Crystal & Space group & Case & Functional & Remark & Result \\
\hline
In0.3125Ga0.6875As/In0.3125Al0.625Ga0.0625As on InP0.6875Sb0.3125(001) & - & - & ML-HSE06 with spin–orbit coupling & this method failed a lab check & band offset VBM(In0.3125Ga0.6875As) − VBM(In0.3125Al0.625Ga0.0625As) 0.32 eV \\
ZnSiP2 & I-42d & (101) face & an ML model of the study of adsorption in HSE06 (starting from r²SCAN+rVV10's structures) & - & DFT-HSE06 adsorption energy of atomic oxygen 0.03 eV \\
Sr0.5Ca0.5TiO3/Ba0.5Sr0.5TiO3 heterojunction grown on KTa0.5Sb0.5O3(001) & - & - & an ML model of a dielectric-dependent hybrid with spin–orbit coupling & this method failed a lab check & band offset CBM(Ba0.5Sr0.5TiO3) − CBM(Sr0.5Ca0.5TiO3) -0.22 eV \\
ReY2La9Cs2N14 & Pmn21 & - & ML-r²SCAN & - & optical dielectric constant calculated with r2SCAN 6.83 \\
R-3c PrAlO3(10-14) on R-3 MgTiO3(10-14), fit 2 & - & - & ML-r²SCAN+rVV10 with HSE06 band edges & 4f levels left out & band offset VBM(PrAlO3) − VBM(MgTiO3) 0.45 eV \\
InAs0.9375Sb0.0625/In0.1875Al0.8125Sb heterojunction grown on GaSb(001) & - & - & ML-HSE06 with spin–orbit coupling & this method failed a lab check & band offset VBM(InAs0.9375Sb0.0625) − VBM(In0.1875Al0.8125Sb) -0.28 eV \\
BiScO3/La0.5Y0.5ScO3 heterojunction grown on PrScO3(001) & - & - & an ML model of a dielectric-dependent hybrid with spin–orbit coupling & this method failed a lab check & band offset VBM(BiScO3) − VBM(La0.5Y0.5ScO3) 0.86 eV \\
Ba4GeSiS8 & Pmc21 & - & ML-r²SCAN+rVV10 & - & hole effective mass m_h* 2.14 mₑ \\
amorphous Si0.83Ge0.17O2 & - & - & ML-r²SCAN with HSE06's shift & a learned potential made the glass; this method failed a lab check & predicted Tauc-plot optical bandgap 6.29 eV \\
PtRuBr6 & C2/m & - & ML-r²SCAN+rVV10 & - & hole effective mass m_h* 2.91 mₑ \\
Ti5RhIr6 & Immm & - & ML-r²SCAN & - & modulus of elasticity in shear 113 GPa \\
amorphous B0.5Y0.5O0.91N0.39 on GaN & - & - & ML-r²SCAN with hybrid band edges & a learned potential made the glass; this method failed a lab check & band offset CBM(B0.5Y0.5O0.91N0.39) − CBM(GaN) 2.15 eV \\